Estimates, from a fitted model

Columns: ML-estimated bandgap [electron volts]; ML-estimated bulk modulus K [GPa]
LaSmS$_{3}$ | 2.16 76
CrCd3N3 | 0.75 120
CsK$_{5}$Se$_{3}$ | 2.27 17
CuCl1.84F0.16 | 2.31 18
TlBSe$_{2}$ | 1.80 29
Y$_{4}$PtS$_{8}$ | 1.57 80
AlAs$_{0.43}$Sb$_{0.57}$ (F-43m, cubic) | 1.65 66
Ba$_{5}$MgSe$_{4}$S$_{2}$ | 3.11 43
La₄GaAsS₉ | 2.35 58
BaCeAgSe3 | 1.90 44
Sr2NdNbO6 | 3.88 130
YbIn2SbSe6 | 1.02 41
Nd$_{2}$MnCuO$_{6}$ | 1.11 160
TbBrO | 5.28 48
CaGd$_{2}$Te$_{4}$ | 1.39 40
Nb$_{6}$PSb$_{3}$O$_{25}$ | 3.57 110